Machine-learning estimates, not calculations

With ML-estimated HSE06, we obtain for N-site S neighboring the N vacancy (S<sub>N</sub>–V<sub>N</sub>) in hexagonal GaN a binding energy (positive if they attract) (Fermi level at mid-gap) of -0.25 eV. Calculations on Be on Ga's site next to W on Ga's site in beta-Ga2O3 (C2/m) with ML-estimated HSE06 yield a binding energy (positive if they attract) (Fermi level at the host's own trapped hole's level) of 0.15 eV. Calculations on C-site S neighboring Cr in an interstitial position (S<sub>C</sub>–Cr<sub>i</sub>) in β-SiC with ML-HSE06 yield a binding energy (positive if they attract) (S_C(+2) + Cr_i(+1) → S_C–Cr_i(+3)) of -1.14 eV. Calculations on Lu on Hf's site next to interstitial Be in monoclinic HfO2 (P21/c) with ML-predicted HSE06 yield a binding energy (positive if they attract) (Fermi level at the conduction band's bottom) of -0.19 eV.